Surrogate-model predictions

formula; method; remark; work of separation [J/m²]
fcc Co (111)/cubic NaF (100) interface; ML-r2SCAN+rVV10; this method failed a lab check: work of separation; 0.38
I-43d Sc4C3(100) on R-3c RhF3(10-14); ML-r2SCAN+rVV10; -; 5.06
rhombohedral CdCN2 (01-12)/rhombohedral Bi2Se3 (0001) interface; ML-r2SCAN+rVV10; -; 0.38
cubic Cu3Au (111)/rhombohedral MnTiO3 (0001) interface; ML-r2SCAN+rVV10; this method failed a lab check: work of separation; 1.15